Approximate values: calculated results with some random noise added.

Within the approximate HSE06 approximation, the max. ETS over solute jumps for diffusion of O-site F via O vacancies in monoclinic zirconium(IV) oxide (q=+1) takes the value 2.40 eV.
With exchange and correlation described by approximate r²SCAN, the barrier to migration in the [0 1 0] direction for S migration by the vacancy mechanism in Ga2O3 (C2/m, β-phase, on O's site, paired with a vacancy of O, charge 0) is 3.38 eV.
The approximate r²SCAN functional places the lowest calculated energy vs. the NN pair (charge +1, separation 4.87 Å) for the N_{O}–Va_{O} complex in bixbyite yttrium sesquioxide at 0.47 eV.
In approximate HSE06, the E_mig for 3D diffusion associated with interstitial Cu diffusion in zinc-blende gallium monoarsenide (q=+1) is about 0.21 eV.
The approximate r²SCAN value of the binding energy Eb for (F_{O}-Mg_{Ga}) (q = 0) from F_{O} (q = +1) + Mg_{Ga} (q = -1) (isolated defects minus complex) for the F_{O}–Mg_{Ga} complex in β-gallium sesquioxide is 0.8 eV.
